Rough figures, taken from calculations and perturbed at random.

For the ReSi–Si(001) interface, with segregated Sb (remark: this method failed its lab check), approximate r²SCAN with HSE06 band edges gives the barrier height ΦBn as about 0.4 eV.
In the approximate r²SCAN with HSE06 band edges description of the PdSn–3C-SiC(110) interface (remark: this method failed its lab check), the barrier height ΦBn is 0.35 eV.
This section concerns an amorphous Al₀.₉Hf₀.₁O₁.₅₅ gate dielectric on MoS₂ monolayer (remark: a learned potential made the glass; this method failed its lab check), whose CBO (Al₀.₉Hf₀.₁O₁.₅₅ relative to MoS₂) in approximate r²SCAN with hybrid band edges is about 2.4 eV.
System: the ScIr₂–SiGe(001) interface (remark: this method failed its lab check); functional: approximate r²SCAN with HSE06 band edges; barrier height ΦBn: 0.3 eV.
The approximate r²SCAN+rVV10 with HSE06 band edges functional places the barrier height ΦBn for P63/mmc PtSb(10-11) on P21/m ZrS3(001) (remark: this method failed a lab check: a barrier's change between two metals on one substrate) at 0.20 eV.
System: Sb on InGaP2(110) (remark: this method failed a lab check: a barrier's change between two contacts on one III–V crystal; this method failed a lab check: a barrier's change between two nitrides or other such compounds on Si or Ge); functional: approximate r²SCAN with HSE06 band edges; barrier height ΦBn: 0.7 eV.
Estimated barrier height ΦBn for the YPt₂–AlGaN₂(0001) interface (remark: this method failed its lab check) (approximate r²SCAN with HSE06 band edges): about 2.7 eV.
Note on the TaPd₃–InAs(001) interface (remark: this method failed its lab check): barrier height ΦBn with approximate r²SCAN with HSE06 band edges is -0.65 eV.
This section concerns the Pt(001)–ZnTiO₃(10−14) interface, whose barrier height ΦBn in approximate r²SCAN+rVV10 with HSE06 band edges is about 1.7 eV.
Approximate r²SCAN with HSE06 band edges predicts the barrier height ΦBn for the Sr–4H-SiC(0001) interface (remark: this method failed its lab check) to be 1.69 eV.
In the case of the V₂H–β-Ga₂O₃(100) interface (remark: this method failed its lab check), the barrier height ΦBn from approximate r²SCAN with HSE06 band edges is 0.35 eV.
Note that the approximate r²SCAN with HSE06 band edges barrier height ΦBn for the NiAl–GaN(0001) interface (remark: this method failed its lab check) is about 0.77 eV.
